Estimates for ideal, clean interfaces

P63/mmc Co(10-10) on I4/mmm In(101); estimated r²SCAN+rVV10; W_sep 2.5 J/m^2
Cu (110) on Ta2N (0001); estimated r²SCAN+rVV10; W_sep 4.4 J/m^2
Fe2B (101) on Nb3Si2 (100); estimated r²SCAN+rVV10; W_sep 4 J/m^2
Dy (10-10) on PrHg (111); estimated r²SCAN+rVV10; W_sep 2.2 J/m^2
Im-3m Na(100) on Imm2 SrSi6N8(100); estimated r²SCAN+rVV10 (remark: this method failed a lab check: work of separation); W_sep 1.5 J/m^2
Os (0001) on a Ca-terminated CaTiO3 (010) (orthorhombic perovskite type) substrate; estimated r²SCAN+rVV10 (remark: this method failed a lab check: a work of adhesion's change between two substrates); W_sep 0.9 J/m^2
Ac (100) on InGaN2 (110) [wurtzite (10-10)]; estimated r²SCAN+rVV10 (remark: this method failed a lab check: work of separation); W_sep 2.2 J/m^2
SiGe (110) on Si (100); estimated r²SCAN+rVV10; W_sep 2.7 J/m^2
Au2O3 (010) on Ge (111); estimated r²SCAN+rVV10; W_sep 2.7 J/m^2
R-3m HgIn(10-14) on I41/amd HfSiO4(110); estimated r²SCAN+rVV10 (remark: this method failed a lab check: work of separation); W_sep 0.4 J/m^2
Fm-3m Pb(100) on C2/m Ta2Te3(20-1); estimated r²SCAN+rVV10; W_sep 0.5 J/m^2
Pd3B (001) on TiAl (001); estimated r²SCAN+rVV10; W_sep 4.2 J/m^2
P212121 BaGeO3(001) on I4/mmm Na2HgO2(001); estimated r²SCAN+rVV10; W_sep 0.5 J/m^2
Hf2Ge (101) on Sc2C (0001); estimated r²SCAN+rVV10; W_sep 2.4 J/m^2
Pm-3m TaIr3(111) on I4/mmm In(110); estimated r²SCAN+rVV10; W_sep 2.9 J/m^2
Fm-3m Au(100) on Pmmn CuTe(001); estimated r²SCAN+rVV10; W_sep 0.9 J/m^2